{"compound": "Ca4Ta2O9", "space_group": "P21/c", "system": "N on O's site, in the growth that favours it most", "method": "ML-r2SCAN with HSE06 band edges", "remark": "further charges may be stable", "formation energy for EF in the middle of the band gap [eV]": 1.54}
{"compound": "KLi3ThO4", "space_group": "Pnma", "system": "Th on Li's site, in the growth that favours it most", "method": "ML-r2SCAN with HSE06 band edges", "remark": "further charges may be stable", "formation energy for EF in the middle of the band gap [eV]": 1.69}